Values estimated by a neural network for real and hypothetical materials

ML-r²SCAN+rVV10 gives a MgCa23Na7Si7S24(100) slab [Pban, no. 50] an ionization energy of 3.14 eV.